Properties predicted by machine learning for possibly hypothetical materials (not first-principles results)

According to ML-r2SCAN, Sr4Ca3Mg3In7Ir [P3m1] has a predicted band gap E_g of 0.0 eV.